Rough figures, taken from calculations and perturbed at random.

Within approximate r2SCAN+rVV10, the unrelaxed work of separation for 1L MoSSe (S side down) in contact with Ru(11-20) comes to 1.43 J/m².
Applied to crystalline Nb3TiN4 on amorphous HfO2 (remark: a learned potential made the glass), approximate r2SCAN gives the unrelaxed work of separation as about 2.26 J/m².
Applied to 1L arsenene in contact with In(101), approximate r2SCAN+rVV10 gives the unrelaxed work of separation as about 0.2 J/m².
Going by approximate r2SCAN+rVV10, the unrelaxed work of separation for 1L TiS$_{3}$ in contact with Ti(10-10) (remark: the sheet didn't stay whole) should be 8.66 J/m².
Here the unrelaxed work of separation for the crystalline Nb$_{3}$MoC$_{4}$/HfO$_{2}$ interface, with 7 O/nm² at the interface (remark: a learned potential made the glass) is given by approximate r2SCAN as about 2.2 J/m².
With the approximate r2SCAN functional, the unrelaxed work of separation for the HfSi/HfSiO$_{4}$ interface (remark: a learned potential made the glass) works out to about 1.29 J/m².
